Calculated results with some random noise added

approximate HSE gives a C-for-O substitution adjacent to a S-for-O substitution (C_O–S_O) in baddeleyite-type HfO2 (remark: C_O–S_O(+6) may not be converged; the host may rearrange around C_O(+6); C_O(+6) may not be converged; a level of C_O–S_O may be missing) an association energy (energy released on pairing) for (C_O–S_O) (q = +6) from C_O (q = +6) + S_O (q = 0) of 1.6 eV. approximate HSE gives a Ga-for-Si substitution adjacent to a vanadium-for-Si substitution in 4H-SiC an association energy (energy released on pairing) for neutral defects of 1.75 eV. approximate r²SCAN predicts that vacancy-mediated Zn diffusion on the Ga sublattice in GaP (-4 charge state) (remark: The guest and the vacancy have formal charges of one sign, so they may repel, and be kept together only by the definition) has a migration barrier for 3D diffusion of 1.8 eV. approximate HSE predicts that a Mg-for-Ti substitution adjacent to an Y-for-Ti substitution (Mg_Ti–Y_Ti) in anatase TiO2 (remark: the host may rearrange around Mg_Ti–Y_Ti(0)) has an acceptor ionization energy (0/-1) of 1.14 eV. approximate HSE predicts that Al on Si's site next to a vacancy of N in Si2N2O (Cmc21) (remark: Al_Si–v_N can rearrange into a lower defect) has an acceptor ionization energy (0/-1) of 4.51 eV. approximate HSE predicts that a Si-for-Al substitution adjacent to a N-site vacancy (Si_Al–V_N) in AlN has an association energy (energy released on pairing) for neutral defects of 1.83 eV. approximate HSE gives a Ca-for-Al substitution adjacent to a H interstitial (Ca_Al–H_i) in sapphire (Al2O3) an association energy (energy released on pairing) for (Ca_Al–H_i) (q = +2) from Ca_Al (q = +1) + H_i (q = +1) of -0.03 eV. approximate HSE predicts that an Al-for-Si substitution (Al_Si) in alpha-quartz SiO2 (P3_221, No. 154) has an E(+1/0) - E_VBM of 0.03 eV. approximate HSE gives a F-for-Te substitution adjacent to a Cd-site vacancy (F_Te–V_Cd) in CdTe an association energy (energy released on pairing) for (F_Te–V_Cd) (q = +1) from F_Te (q = +1) + V_Cd (q = 0) of 0.6 eV. approximate r²SCAN gives Au_i migration in ZrSiO4 (I4_1/amd, No. 141) (zircon-type, -1 charge state) a migration energy (E_m) parallel to [0 0 1] of 0.23 eV. approximate HSE predicts that a N-for-O substitution adjacent to an O-site vacancy (N_O–V_O) in hafnon (HfSiO4) has an E(-1/-3) - E_VBM of 7.07 eV. approximate HSE predicts that a N-for-O substitution adjacent to a N-for-O substitution (N_O–N_O) in ZnO has an association energy (energy released on pairing) for (N_O–N_O) (q = -1) from N_O (q = -1) + N_O (q = 0) of 0.5 eV. approximate HSE gives a Ca-for-Ga substitution adjacent to a Sn-for-Ga substitution (Ca_Ga–Sn_Ga) in GaN an E(+1/0) - E_VBM of 0.58 eV. approximate r²SCAN predicts that Cl_i migration in BeO (P6_3mc, No. 186) (wurtzite, -1 charge state) has a migration barrier for 3D diffusion of 2.19 eV. approximate HSE gives a Mg-for-Cu substitution adjacent to a N-for-O substitution (Mg_Cu–N_O) in cuprite Cu2O (remark: Mg_Cu–N_O(0) has rearranged away from the named sites) an association energy (energy released on pairing) for neutral defects of 1.81 eV. approximate HSE gives Pt_i migration in InGaAs2 (P-4m2, No. 115) (ordered zinc-blende, +1 charge state, unpaired electrons: 1) (remark: The search reached its limit of time before it had tried every likely hop, so a lower path is likelier than usual) a barrier to migration along, but not necessarily only along, [1 -1 0] of 0.38 eV. approximate HSE predicts that a C-for-O substitution adjacent to a H interstitial (C_O–H_i) in β-Ga2O3 (C2/m, No. 12) has an association energy (energy released on pairing) for (C_O–H_i) (q = +1) from C_O (q = 0) + H_i (q = +1) of 0.29 eV. approximate HSE gives a C-for-Si substitution adjacent to a Ti-for-Si substitution (C_Si–Ti_Si) in beta-Si3N4 an association energy (energy released on pairing) for (C_Si–Ti_Si) (q = 0) from C_Si (q = 0) + Ti_Si (q = 0) of 0.1 eV. approximate HSE gives a N-for-As substitution adjacent to a Si-for-Ga substitution (N_As–Si_Ga) in GaAs an association energy (energy released on pairing) for neutral defects of -0.19 eV. approximate HSE predicts that a substitutional In impurity adjacent to a substitutional Se impurity (In_Si–Se_Si) in Si has an association energy (energy released on pairing) for (In_Si–Se_Si) (q = +1) from In_Si (q = -1) + Se_Si (q = +2) of 1.39 eV. approximate HSE predicts that a Ge-for-Zr substitution adjacent to a Ti-for-Zr substitution (Ge_Zr–Ti_Zr) in monoclinic ZrO2 (P2_1/c, No. 14) has an association energy (energy released on pairing) for (Ge_Zr–Ti_Zr) (q = -3) from Ge_Zr (q = -2) + Ti_Zr (q = -1) of -0.05 eV. approximate r²SCAN predicts that Na migration by the interstitial mechanism in WSe2 (P63/mmc) (bulk 2H, charge +1) (remark: r2SCAN's barrier changed by -0.11 eV from the smaller supercell to the larger, so it may not be converged in the cell's size) has a barrier to migration along the (0 0 1) plane of 1.18 eV. approximate HSE predicts that N on O's site next to interstitial F in bixbyite In2O3 (Ia-3) (remark: N_O–F_i(+3) can rearrange into a lower defect; N_O–F_i(+3) is lower with its parts further apart; N_O–F_i(+1) can rearrange into a lower defect; the host may rearrange around N_O–F_i(+1); N_O–F_i can rearrange into a lower defect) has an E(+3/+1) - E_VBM of 1.17 eV. approximate HSE predicts that a N-for-O substitution adjacent to a Zn-site vacancy (N_O–V_Zn) in InGaZnO4 (P2/m, No. 10) (ordered alloy phase) (remark: N_O–v_Zn can rearrange into a lower defect) has an association energy (energy released on pairing) for (N_O–V_Zn) (q = -2) from N_O (q = 0) + V_Zn (q = -2) of -0.02 eV.